Compound & Space group & Case & Method & Remark & Result \\
\hline
SnTe2 & P-1 & - & ML-r²SCAN & - & mean lattice thermal conductivity with one isotope of each element at 300 K by the Boltzmann equation in r2SCAN 0.6 W/(m K) \\
amorphous HfO2 with a crystalline AlW metal gate & - & - & ML-r²SCAN & a learned potential made the glass; this method failed a lab check & effective work function 3.7 eV \\
RbHfAsSe & P21/m & - & ML-r2SCAN+rVV10 & - & bulk modulus 50 GPa \\
amorphous ZrO2 with a Ta3Cr metal gate & - & - & ML-r²SCAN & a learned potential made the glass; this method failed a lab check & effective work function 3.9 eV \\
AgMg(110) on LiCl(001) (rock salt structure) & - & - & ML-r2SCAN+rVV10 with HSE06 band edges & - & electron barrier 3.4 eV \\
LuWC2 & Fd-3m & (100) slab & ML-r²SCAN & - & work function 3.4 eV \\
CoAlGe & P21/m & - & ML-r²SCAN & - & estimated band gap 0.0 eV \\
Ni3Ge/c-BN(001) interface & - & - & ML-r²SCAN & - & interface energy 4.3 J/m² \\
amorphous Ta84Cr16 oxynitride with 42% N & - & - & ML-r2SCAN+rVV10 & a learned potential made the glass & density 8.2 g/cm³ \\
C8H5F2N3S & P21/c & - & ML-r2SCAN+rVV10 & - & estimated band gap 2.9 eV \\
Ga(010) coating on InTaO4(010) (wolframite structure) & - & - & ML-r2SCAN+rVV10 with HSE06 band edges & - & electron barrier 1.5 eV \\
EuP6H4O18 & Pm & - & ML-r2SCAN+rVV10 & - & hole mass 42 m_e \\
NiPtTe4 & P2/m & - & ML-r2SCAN+rVV10 & - & bulk modulus 55 GPa \\
BaAu4Ni8Si & I4/mmm & - & ML-r²SCAN & - & plasma frequency 3.2 eV \\
Hf3ZrO8 & P-1 & point defect Nb_Hf & ML-r2SCAN with HSE06 band edges & further charges may be stable & transition level above valence band (+1/0) 3.7 eV \\
VGe2/Si(100) interface & - & - & ML-r2SCAN with HSE06 band edges & this method failed a lab check & electron barrier 0.5 eV \\
V2Pd3Se8 & Pbam & point defect v_Se & ML-DD-RSH-CAM & further charges may be stable & transition level above valence band (+1/0) 0.4 eV \\
amorphous HfO2-SiO2-Ta2O5 (molar ratio 75.6:20.7:3.6) & - & - & ML-r2SCAN+rVV10 & a learned potential made the glass & density 7.9 g/cm³ \\
BaNiScS3 & Cmcm & point defect V_Sc^0, Sc-rich regime & ML-r2SCAN+rVV10 & - & formation energy 6.4 eV \\
Na2ZrTeO6 & R-3 & - & ML-HSE & - & electronic permittivity 3.5 \\
GaAs0.4375Sb0.5625/Al0.875Ga0.125As0.0625Sb0.9375 heterostructure on InP(001) & - & - & ML-HSE06 with spin–orbit coupling & this method failed a lab check & hole barrier from the first layer into the second 0.0 eV \\
Mo3Lu on amorphous SiO2 & - & - & ML-r²SCAN & a learned potential made the glass & unrelaxed work of separation 2.4 J/m² \\
amorphous Al2O3-Y2O3-Ta2O5 (molar ratio 79:14:7) & - & - & an ML model of a learned potential & - & density 3.9 g/cm³ \\
amorphous ZrO2 with a crystalline TaTiCr2 metal gate, with 2 interfacial O atoms per nm² & - & - & ML-r²SCAN & a learned potential made the glass; this method failed a lab check & effective work function 3.7 eV \\